Surrogate-model predictions

## P4/mmm TiAl(110) on Fm-3m Ir(110)
estimated r2SCAN+rVV10 results
work of interfacial separation: 5.81 J/m^2